{"compound": "Hf2SnO6", "space_group": "P-31m", "method": "ML-r²SCAN", "clamped-ion dielectric permittivity ε(∞)": 4.41}
{"compound": "K2Ta4O11", "space_group": "R-3c", "method": "ML-r2SCANh", "clamped-ion dielectric permittivity ε(∞)": 4.46}